# Properties predicted by machine learning for known or invented materials

## Fe (110)/tetragonal zirconia-type ZrO2 (001) interface
ML-r2SCAN+rVV10 with HSE06 band edges results
φBn: 1.29 eV

## Rh (001)/InTaO4 (−111) interface
ML-r2SCAN+rVV10 with HSE06 band edges results
φBn: 2.30 eV